Rough figures, taken from calculations and perturbed at random

When one La atom in place of a host Zr atom immediately neighbouring the N-on-O substitution in ZrSiO4 (I41/amd) is calculated with approximate HSE06, the ε(0/-1) measured down from the conduction band edge is 4.73 eV.

We ran approximate HSE06 on a C_Ga substitution next to a V_N vacancy in wurtzite GaN (P63mc) (remark: C_Ga–v_N can rearrange into a lower defect) and found that its E_C − ε(+4/+2) is 2.1 eV.

We ran approximate HSE06 on a vacancy on the S sublattice paired with a single N atom replacing S at nearest-neighbour distance in bulk 2H-MoS2 and found that its +1/0 level below the conduction band minimum is 1.04 eV.

We ran approximate HSE06 on a Sn atom occupying a Hf site paired with a N atom at an interstitial site in monoclinic HfO2 (remark: Sn_Hf–N_i(+5) may not be converged) and found that its ε(+5/+3) measured down from the conduction band edge is 4.83 eV.

We ran approximate HSE06 on the Mg_Ga-V_O complex in monoclinic Ga2O3 and found that its +1/-1 thermodynamic level below the CBM is 0.88 eV.

We ran approximate HSE06 on a complex of N on the O site and a Na atom at an interstitial site in α-quartz SiO2 (remark: the host may rearrange around N_O–Na_i(-2); some electrons of N_O–Na_i(-2) may be the host's own) and found that its 0/-2 level below the conduction band minimum is 0.8 eV.

When the Sn_Ga-W_In pair in InGaZnO4 (P2/m) (an ordered alloy) is calculated with approximate HSE06 (remark: Sn_Ga–W_In(+3) can rearrange into a lower defect; Sn_Ga–W_In(+2) can rearrange into a lower defect), the transition level below conduction band (+3/+2) is 0.85 eV.

We ran approximate HSE06 on the Mg_Sc-Mg_Sc pair in cubic Sc2O3 (Ia-3) and found that its charge transition level (0/-2) below the conduction band minimum is 4.4 eV.

We ran approximate HSE06 on fluorine on the carbon site next to a carbon vacancy in 4H-SiC and found that its depth of the +1/0 level below the CBM is 1.07 eV.

When a H interstitial next to an extra, interstitial H atom in cuprite Cu2O is calculated with approximate HSE06, the +1/0 level below the conduction band minimum is 1.58 eV.